Estimates, from a fitted model

For each compound: ML-estimated transverse speed of sound [km/sec]; ML-estimated average atomic volume [Å³]; ML-estimated energy of formation [eV/atom]; ML-estimated thermal conductivity [W/(m K)]; ML-estimated highest optical phonon frequency [cm⁻¹]
Cs2Se0.95O0.05 = 1.16 43.8 -1.27 0.59 140
Co0.25Rh0.75Si3P3 [P21] = 4.53 16.15 -0.48 10 518
HgMnN2V2 = 3.11 11.78 -0.69 7.6 602
Ti3Be4Cr2 = 4.39 12.02 -0.15 24 555
Ca2MgSb2 [P63/mmc] = 2.50 29.8 -0.98 1.6 258
Rb2Dy4Cu4Se9 = 2.11 24.3 -1.46 1.1 204
LiFe0.37Cu0.63As [Ibam] = 2.43 15.64 -0.42 2.9 338
TbMgIn = 2.52 25.2 -0.49 2.5 218
Cu0.31Ag0.69InTe2 = 1.62 31.7 -0.30 1.4 177
CeMg0.032Zn0.768Sb2 = 2.13 26.8 -0.84 1.7 199
K3Br5Cl2 = 1.36 33.6 -1.32 0.61 268
Ta0.94Nb0.06 [Im-3m] = 2.09 17.99 -0.04 53 191
FeReO3 = 2.98 10.64 -1.59 5.4 667
Nb5Si2.9P0.1 = 4.00 15.94 -0.67 21 462
Mg2.99Y0.01Sb1.74Bi0.26 = 1.89 26.4 -0.48 1.3 252
Eu4Hf3Se14 = 1.83 25.4 -1.59 1.3 225